# Learned estimates of DFT results for materials that may not exist

TaSn2 (Fddd), (111) surface | ML-DFT-r2SCAN | surface energy per unit area 1.13 J/m²
Na2PdC (Cmcm), (010) surface | ML-DFT-PBEsol | surface energy per unit area 0.30 J/m²
ordered Cd₀.₂₅Zn₀.₇₅Te (P4̄3m), V_Zn migration, ion charge: 2, path: the easiest | ML-HSE06 on a learned potential's paths | diffusion barrier 1.29 eV
ordered Hg₀.₅Mg₀.₅F₂ (Cmc2₁), S replacing F | ML-DFT-HSE06 (remark: further charges may be stable) | (−1/0) level relative to the valence band maximum 2.87 eV
GaN channel with an a-Si₂La₂O₇ dielectric | ML-r2SCAN with hybrid band edges (remark: a learned potential made the glass; this method failed a lab check) | CBO (insulator relative to the semiconductor) 2.82 eV
NbPt₂–Ge(100) interface | ML-r2SCAN with HSE06 band edges (remark: this method failed a lab check) | barrier height ΦBn 0.61 eV
NiGaF6 (P-1) | ML-r2SCAN+U and HSE06 | clamped-ion dielectric permittivity ε(∞) 2.76
MgBe4Te5 (I-4m2), (112) surface | ML-r2SCAN+rVV10 | surface energy per unit area 0.53 J/m²